Task: estimate the ML-r2SCAN result for Ca4Zn5Ni5Ir4Pt4 (F-43m).
Answer: ρ(300 K) 51 micro-ohm cm

Q: What does ML-r2SCAN give for intermetallic Tb6Cu2In (Immm, no. 71)?
A: The ρ(300 K) is 202 micro-ohm cm.

Task: estimate the ML-PBEsol result for the niobium iron carbide NbFe2C2 (R-3m, no. 166).
Answer: ρ(300 K) 50 micro-ohm cm

Task: estimate the ML-r2SCAN result for the tungsten manganese carbide W3Mn20C6 (Cm, no. 8).
Answer: ρ(300 K) 160 micro-ohm cm

Task: estimate the ML-PBEsol result for Sr4As5 (I4/m).
Answer: ρ(300 K) 103 micro-ohm cm

Q: What does ML-PBEsol give for intermetallic Ca3Ga2Sn4 (C2/m, no. 12)?
A: The ρ(300 K) is 65 micro-ohm cm.

Q: What does ML-PBEsol + SOC give for intermetallic WNiRu (Cmcm, no. 63)?
A: The ρ(300 K) is 32.9 micro-ohm cm.

Task: estimate the ML-r2SCAN result for the yttrium magnesium silicide Y2MgSi2 (P4/mbm, no. 127).
Answer: ρ(300 K) 32.1 micro-ohm cm